Surrogate-model predictions

Formula, Space group, Case, Method, "Pairing energy (Br_O (q = -1) + Cu_i (q = -1) ⇌ (Br_O-Cu_i) (q = -2), positive = bound) [eV]"
monoclinic HfO2, P21/c, Br on O's site next to interstitial Cu, surrogate HSE06, 0.68